Machine-learning estimates, not calculations

When Co(0001) on SrF2(111) (fluorite structure) is calculated with ML-predicted r2SCAN+rVV10 (remark: this method failed a lab check: a work of adhesion's change between two substrates), the work of interfacial separation per unit area is 0.47 J m-2.
We ran ML-predicted r2SCAN+rVV10 on the hafnium disilicide (111)/lanthanum(111) interface (remark: this method has passed no lab check, and failed one on pairs that react) and found that its work of interfacial separation per unit area is 2.94 J m-2.
We ran ML-predicted r2SCAN+rVV10 on hexagonal cadmium selenide (0001)B/boron(101̄1) and found that its interface separation energy is 1.98 J m-2.
When Ba(110) on ZrSi2(001) (C49 structure) is calculated with ML-predicted r2SCAN+rVV10 (remark: this method has passed no lab check, and failed one on pairs that react), the work of interfacial separation per unit area is 1.55 J m-2.